Li4CoTiO6 [C2] by ML-r²SCAN+U -> vibrational free energy at 298 K 58 meV atom⁻¹
Y14Fe2Co9O18F28 [I-43m] by ML-r²SCAN+U and HSE06 -> highest polar LO phonon frequency 660 cm-1